Approximate values from a learned model for known or invented materials (not simulated directly)

According to ML-r²SCAN, melt-quenched amorphous Hf0.61Si0.26Sr0.13O1.87 (remark: a learned potential made the glass) has a zero-frequency dielectric constant of 13.1.